A machine-learned model estimated all of the following values to approximate the stated functional; they are not calculations or measurements. Some random noise has been added.

Our ML-predicted r2SCAN estimate of the relaxed separation work (lower of the values for leaving the impurity on the film or on the substrate) for the Ir(111)-on-YF3(111) (β-YF3 structure) interface carrying 6.7 atoms of N per square nanometre (remark: not checked against measurements) is 0.1 J/m2.
The entry for a film of TiN(001) on CoSi(001) (FeSi structure) with Si at a coverage of 0.11 ML at the interface (remark: this method has passed no lab check, and failed one on pairs that react) records the ML-predicted r2SCAN+rVV10 relaxed adhesion energy (work per area to split the interface, minimized over which surface keeps the impurity) as about 1.64 J/m2.
Density functional theory with ML-predicted r2SCAN+rVV10 puts the relaxed work of adhesion for Al(111) on Ti-ended Mn5Si3-type Ti5Si3(0001) with C at a coverage of 0.57 ML where the two meet (remark: this method has passed no lab check, and failed one on pairs that react) at 2.4 J/m2.
Applied to the TiN(001)/YF3(010) (β-YF3 structure) boundary decorated with 13.6 atoms/nm² of H (remark: this method failed a lab check: a work of adhesion's change between two substrates), ML-predicted r2SCAN+rVV10 gives the separation energy per unit area (after relaxation, impurity kept on the side that minimizes the energy) as about 0.3 J/m2.
ML-predicted r2SCAN+rVV10 | Sb(0001)/SrF2(111) (fluorite structure) with an amount of H equivalent to 1.12 ML between film and substrate (remark: this method failed a lab check: a work of adhesion's change between two substrates) | interfacial work of separation | 0.5 J/m2
The predicted work of adhesion (energy per area to part the interface into relaxed surfaces, leaving the impurity where the energy is lower) for an overlayer of NiAl(110) on rutile-type MgF2(100) with Cr impurities at 1.1e15 cm⁻² at the buried interface (remark: this method failed a lab check: a work of adhesion's change between two substrates), using ML-predicted r2SCAN+rVV10, is about 0.54 J/m2.
In the case of Fe(110) on WO3(001) (monoclinic tungsten trioxide structure) with O at a dose of 1.3e15 cm^-2 between them (remark: not checked against measurements), the work of separation (relaxed separated slabs minus the joined interface, per unit area, with the impurity on its preferred side) from ML-predicted r2SCAN is 0.0 J/m².
Within the ML-predicted r2SCAN+rVV10 approximation, the relaxed film-substrate work of separation for a layer of Bi(0001) on a substrate of CoSi2(110) (fluorite structure) with 9.2e14 atoms/cm² of Mn sandwiched between them (remark: this method has passed no lab check, and failed one on pairs that react) takes the value about 1.6 J/m2.
For a system consisting of Nb(110) deposited over O at a dose of 1.0e15 cm^-2 on V2C(111) (ζ-Fe2N structure) (remark: this method has passed no lab check, and failed one on pairs that react), the ML-predicted r2SCAN+rVV10 work of adhesion (energy per area to part the interface into relaxed surfaces, leaving the impurity where the energy is lower) is 2.6 J/m2.
The ML-predicted r2SCAN+rVV10 prediction for the work of separation of an interface holding Cl at a dose of 1.2e15 cm^-2 between Cu(001) and MgB2(10-11) (aluminium diboride structure) (remark: this method has passed no lab check, and failed one on pairs that react) is 0.9 J/m².
Question: For Pt-ended PtCoO2(0001) (delafossite structure) coated with Ni(111), with 0.44 ML of P at the boundary (remark: this method has passed no lab check, and failed one on pairs that react), what is the work of adhesion (energy per area to part the interface into relaxed surfaces, leaving the impurity where the energy is lower) in ML-predicted r2SCAN+rVV10? Answer: 3.8 J/m2.
Turning to Pd(111)/Pt-ended PtCoO2(0001) (delafossite structure) with 1.3e15 atoms/cm² of O between film and substrate (remark: not checked against measurements), the ML-predicted r2SCAN interfacial work of separation amounts to 2.59 J/m2.
